Estimates from a network trained on simulations for known or invented materials (not calculations):

Formula, Symmetry, Functional, Effective mass of electrons in the (001) plane [m_0]
ZnNi₂RhO₆, R3, ML-r2SCAN+U, 2.2
Sr(SeH)Br, P63mc, ML-r2SCAN+rVV10, 0.4
SrIn₂P₂, P6₃/mmc, ML-r²SCAN, 0.14
trirutile CoTa₂O₆, -, ML-r2SCAN+U, 4
AuNaIn₂Te₄, I4̄, ML-r2SCAN+rVV10, 0.08
Te₂P₄Pt₉S₂₄, P4̄m2, ML-r2SCAN+rVV10, 0.7
SrCa(SO₄)₂, R3̄, ML-r²SCAN, 0.5
NaHg₂AlS₄, I4̄, ML-r²SCAN, 0.21
BaVSbO₆, P312, ML-r2SCAN+U, 0.9
AgBiCd₂O₄, I4̄m2, ML-r²SCAN, 0.28
Li₂NiZr₂S₆, P3̄1m, ML-r²SCAN, 1.4
Na₂ScGaSe₄, I4̄, ML-r2SCAN+rVV10, 1.9
Mn₃SnO₈, P6₃mc, ML-r2SCAN+U, 1.6
Li₂Mg₁₀H₁₀, P6₄22, ML-r²SCAN, 0.8
RbNa3(NO3)4, R32, ML-r²SCAN, 2.3
RbReO₂Cl₄, P4̄2₁m, ML-r2SCAN+rVV10, 12
TlV₃O₆(TeO₃)₂, I4₁/amd, ML-r²SCAN, 8
Rb₃Sc₂Cl₉, P321, ML-r2SCAN+rVV10, 6
Li₆NI₂Br, I4/m, ML-r²SCAN, 0.4
CsAlF4, I41/a, ML-r²SCAN, 0.5
Mn₄Si₇, P4̄c2, ML-r²SCAN, 5
K₃RbAg₂As₂, P3m1, ML-r2SCAN+rVV10, 0.26
LaZrBi₃O₈, R3̄, ML-r²SCAN, 1.0
Ag₂AlGaS₄, I4̄, ML-r²SCAN, 0.22